barium peroxide (space group I4/mmm) / ML-HSE06 / high-frequency dielectric constant: 3.24
SeIn2SnO4 (space group I-4), (001) surface / ML-r²SCAN+rVV10 / specific surface energy: 0.91 J/m^2
ordered Sr0.25Ca0.75Se (space group R-3m), (01-18)-oriented surface / ML-r²SCAN+rVV10 / specific surface energy: 0.55 J/m^2
WN(10-10)/Lu2O3(110) stack, coincidence cell 3 / ML-r²SCAN+rVV10 with HSE06 band edges (remark: this method failed a lab check) / electron injection barrier: 1.98 eV